Estimates, from a fitted model

# ML-estimated modulus of rigidity [gigapascals]; ML-estimated Debye temperature θ_D [K]
Ta2IrC 134, 310
TlAs 20.2, 170
ScSbO4 100, 610
Ga0.8Ni0.06Co6.26W0.88 94, 430
TiC0.388Co0.582 82, 480
Li0.97Se0.03 4.35, 310
ZnGeSb2 28.6, 260
Ca2PdRu2O8 59, 440
R-3m Pd6Bi 37.4, 220
R-3m CS4 6.2, 210
VNiIr3 150, 390
R-3m HLuO2 52, 370
Ag0.83Ge0.17 25.7, 210
I4/mcm TlO3 27.2, 240
P63/mmc Nd0.5Pr0.5 15.6, 150
ordered YNb0.5Ta0.5O4 73, 470
V2Bi 41.6, 240
GdAlSn 43.2, 280
P63/mmc Tb0.95Y0.05 22.5, 170
GeMgS3 26.6, 330
LuAu2 49.5, 220
Na10Al6Bi3 15.0, 230
I4/mmm Y2SrAl2O7 110, 660
TiMoFe 82, 430
Be2SiSe4 33.6, 330
Mn2.43Fe0.47Ca0.12Al1.188Ce0.792Si3O12 72, 590
GaBMo 131, 560
Zr1.8Co2Sn1.2 75, 380
Mg3ZnV2O9 64, 590
Ca0.99Sr0.01CO3 34.2, 500
P4/mbm Ho2MnSi2 66, 350
Zr3AlC 85, 440